Formula, Theory, Remark, E-modulus [GPa]
non-crystalline Ta2O5-Al2O3-TiO2 (molar ratio 37.7:37.7:24.6), ML-r2SCAN+rVV10, a learned potential made the glass, 114
a-Zr43Si37Ti20, ML-DFT (r2SCAN), a learned potential made the glass; the modulus is about 15% above a fully relaxed glass's, 138